ML-HSE06 predicts that Rb₃Ba₃Sn₂At₉Pb₃ (Fmm2) has an electronic permittivity of 7.22.
ML-r²SCAN+rVV10 with HSE06 band edges gives O vacancy in C10H8O6Zn (C2/c) (remark: further charges may be stable) a transition level above valence band (0/-1) of 3.79 eV.
ML-r²SCAN predicts that the a-SiO₂/a-HfO₂ heterostructure with a ternary oxide interlayer of 50 cation% Lu and 50 cation% Eu (remark: a learned potential made the glass; this method failed a lab check; the HfO2 is largely crystalline) has a threshold shift of -0.349 V.
ML-r²SCAN+U on a learned potential's paths predicts that O vacancy migration in CrGa₂Cu₃O₆ (P6₃/mcm) (ion charge: -2, path: the easiest) has a migration barrier of 1.87 eV.
ML-r²SCAN gives Sr₃Cs₂Cl₈ (R3̄m) a bulk modulus of 14.8 GPa.
ML-r²SCAN gives HfRh3 on GaP(110) an interface energy of 0.03 J/m².
ML-r²SCAN gives Co₄CrLu₂Ca₃C₁₀ (Amm2) an estimated band gap of 0.00 eV.
ML-r²SCAN+rVV10 predicts that amorphous B₀.₇₅Y₀.₂₅O₁.₅ (remark: a learned potential made the glass) has a Young's modulus of 70 GPa.
ML-r²SCAN+rVV10 gives Pb₂MgAg₂Br₈ (C2) an estimated band gap of 2.95 eV.
ML-r²SCAN+rVV10 predicts that monolayer WSSe (S side down) on TaC(100) has a unrelaxed work of separation of 0.67 J/m².
ML-r²SCAN+U gives Ni₃CuSr₈F₂₄ (P1) a bulk modulus of 73 GPa.
ML-r²SCAN gives an Ag₂CaGeS₄(100) slab (Ama2) a surface energy of 0.35 J/m2.
ML-r²SCAN gives BaYO₄B (Amm2) a hole mass of 2.38 m_e.
ML-HSE06 predicts that amorphous Ge₀.₀₇As₀.₁₃Se₀.₈ (remark: a learned potential made the glass) has an estimated gap without tail states of 2.24 eV.
ML-r²SCAN gives the a-HfSiO₄/Nb₃W interface (remark: a learned potential made the glass) a unrelaxed work of separation of 2.10 J/m².
ML-HSE06 gives the (21-30) surface of SrScAgTe3 (P-6) (from the bulk band edges) an ionization energy of 4.43 eV.